# Output of a DFT surrogate (not first-principles results)

ErH2/Ga2AsSb (001) metal-semiconductor junction by ML-r²SCAN -> interfacial energy σ -0.05 J/m^2
SiPd3Pt3Rh in R3, (0001) surface by ML-r²SCAN -> workfunction 5.17 eV
WC-type MoP (10-11)/xenotime TbPO4 (100) by ML-r2SCAN+rVV10 (remark: this method failed a lab check) -> work of separation 0.97 J/m^2
single-layer ZrSe2 on a NbN (100) electrode by ML-r2SCAN+rVV10 -> work of adhesion W_adh for rigid separation 1.42 J/m^2
amorphous Sn66Al20Mg14 oxide by ML-r2SCAN+rVV10 (remark: a learned potential made the glass) -> Young's modulus E 137 GPa
cadmium oxide (CdO2) in C2/c, vacant Cd site (Va_Cd) by ML-r2SCAN with HSE06 band edges (remark: further charges may be stable) -> charge-state transition level (1-/0) referenced to the VBM 0.80 eV
tantalum oxide (Ta6O) in P4_2/mnm, (1 1 1) surface by ML-r²SCAN -> γ_surf 2.57 J/m^2
O2C (0001) surface in P-3m1 by an ML model of the study of adsorption in HSE06 (starting from r2SCAN's structures) -> HSE06 adsorption energy of O 3.95 eV
Tl5MnZrNbO5F6 in P4 by ML-r2SCAN+U+rVV10 -> bulk modulus B_0 60 GPa
amorphous Co63Y20Ta17 alloy by ML-r²SCAN (remark: a learned potential made the glass) -> mass density ρ_m 9.07 g/cm3
amorphous Sb35Ge31Se34 by ML-r2SCAN+rVV10 (remark: a learned potential made the glass) -> mass density ρ_m 5.34 g/cm3
Ho4SeS2 (10-14) surface in R-3m by an ML model of the study of adsorption in HSE06 (starting from r2SCAN's structures) -> E_ads of H2O (HSE06) -1.03 eV